{"formula": "Cs₂LiAlH₆", "sg": "#164", "case": "hydrogen vacancy (VH)", "xc": "ML-r2SCAN with HSE06 band edges", "remark": "further charges may be stable", "transition level above valence band (+1/0) [eV]": 2.62}